ML estimates (not first-principles results).

Calculations on hexagonal MoTe₂(0001) covered by trigonal Se(101̄0) with ML-r2SCAN+rVV10 with HSE06 band edges yield a barrier height for holes going from Se to MoTe₂ of -0.2 eV.
With ML-r2SCAN+rVV10 with HSE06 band edges, we obtain for tetragonal BaTiO₃(110) covered by tetragonal Ga₂AsP(001) [zincblende (100)] a barrier height for holes going from Ga₂AsP to BaTiO₃ of 3.2 eV.
With ML-r2SCAN+rVV10 with HSE06 band edges, we obtain for hexagonal AlN(101̄0) covered by rhombohedral RbLuO₂(0001) a barrier height for holes going from RbLuO₂ to AlN of 3.7 eV.
With ML-r2SCAN+rVV10 with HSE06 band edges, we obtain for rhombohedral TeO₃(0001) covered by hexagonal BaAgP(0001) a barrier height for holes going from BaAgP to TeO₃ of 3.2 eV.
With ML-r2SCAN+rVV10 with HSE06 band edges, we obtain for orthorhombic Si₂N₂O(110) covered by cubic PbS(110), coincidence cell 2 a barrier height for holes going from PbS to Si₂N₂O of 2.0 eV.
With ML-r2SCAN+rVV10 with HSE06 band edges, we obtain for tetragonal CuGaSe₂(103) covered by orthorhombic Ca₂SiO₄(100) a barrier height for holes going from Ca₂SiO₄ to CuGaSe₂ of -2.3 eV.
With ML-r2SCAN+rVV10 with HSE06 band edges, we obtain for cubic ZrOS(100) covered by tetragonal PbTiO₃(100), coincidence cell 3 a barrier height for holes going from PbTiO₃ to ZrOS of -0.6 eV.
With ML-r2SCAN+rVV10 with HSE06 band edges, we obtain for monoclinic LuNbO₄(010) covered by cubic InAs(110) a barrier height for holes going from InAs to LuNbO₄ of 3.5 eV.